However they are worded, all statements below give machine-learned estimates of the named method's results, not calculations or measurements. Some random noise has been added.

For the binding energy (positive if they attract) (between neutral defects) for B on Si's site next to Co on Si's site in diamond cubic Si (Fd-3m), the ML-estimated DFT-HSE06 value is -0.29 eV.
Entry for YF₃(111) covered first with fluorine at 0.27 monolayer coverage and then with Pb(111) (remark: not checked against measurements): ML-estimated DFT-r2SCAN relaxed work of adhesion = 0.6 J/m2.
The short answer is that the ML-estimated r2SCAN+rVV10 film-substrate work of separation (including relaxation, with the impurity remaining on the surface where it is more stable) for Al₃Sc(111) in contact with Ti-terminated TiB₂(0001) across an interface containing silicon at a dose of 3.9e14 cm^-2 (remark: this method has passed no lab check, and failed one on pairs that react) is about 3.45 J/m2.
Next is a vacancy of S next to N on S's site in 2H-MoS2 (P63/mmc), where ML-estimated DFT-HSE06 puts the complex binding energy (isolated defects minus complex) for neutral pair from neutral constituents at about 1.60 eV.
ML-estimated r2SCAN+rVV10 puts the relaxed interfacial work of separation for the Cu(111)/B-terminated ZrB₂(0001) stack with sulfur at 9.9 atoms per nm² between the layers (remark: this method has passed no lab check, and failed one on pairs that react) at about 0.85 J/m2.
For a pair made of vanadium in an interstitial position and Bi substituting for P in zinc-blende gallium(III) phosphide (F-43m), we find the ML-estimated DFT-HSE06 pair binding energy (neutral defects, isolated defects minus complex) to be about 0.38 eV.
For the defect in diamond-cubic Ge made by adding an extra nickel atom between lattice sites to a cluster of one Zn substituted next to a vacancy, the incremental binding energy (separate cluster and interstitial minus the combined complex, all neutral) expected from ML-estimated DFT-HSE06 is about 2.33 eV.
The ML-estimated DFT-HSE06 association energy (positive = bound) for neutral pair from neutral constituents for Cl in an interstitial position adjacent to F in an interstitial position in cubic yttrium oxide (Ia-3, No. 206) is 0.7 eV.
Property: stepwise interstitial binding energy; system: diamond-cubic germanium containing one boron atom in an interstitial position attached to a vacancy decorated with two As on adjacent substitutional sites (remark: all defects neutral); ML-estimated DFT-HSE06 value: 4.8 eV.
[ML-estimated DFT-r2SCAN] The relaxed separation energy per unit area for the Na(110)/baddeleyite-type ZrO₂(111) stack with 12.1 atoms/nm² of nitrogen between the layers (remark: not checked against measurements) is about 0.91 J/m2.
Note that the ML-estimated DFT-HSE06 binding energy (positive if they attract) (between neutral defects) for Ba_{Ge}-Zr_{Ge} in Ge is about 2.18 eV.
With the ML-estimated DFT-HSE06 functional, the binding energy (energy released on pairing) for neutral defects for a complex of Al on a lattice site and Li on a lattice site in Si-I works out to 1.6 eV.
The ML-estimated DFT-HSE06 value of the binding energy (positive if they attract) (between neutral defects) for a defect pair of interstitial niobium and a strontium dopant on an aluminum site (Nb_i–Sr_Al) in aluminium arsenide is 2.2 eV.
For reference, the ML-estimated DFT-r2SCAN interfacial work of separation for the Ru(0001)/Pd-terminated PdCoO₂(0001) boundary decorated with sulfur at 6.3 atoms per nm² (remark: not checked against measurements) is about 2.3 J/m2.
The entry for the F_{Si}-Zn_{i} complex in silicon records the ML-estimated DFT-HSE06 association energy (neutral pair from neutral constituents, energy released on pairing) as 3.6 eV.
Applied to the chromium-arsenic pair (Cr_Be–As_O) in wurtzite BeO (P6_3mc, hexagonal), ML-estimated DFT-HSE06 gives the complex binding energy (> 0 is attractive) for neutral defects as 7.0 eV.
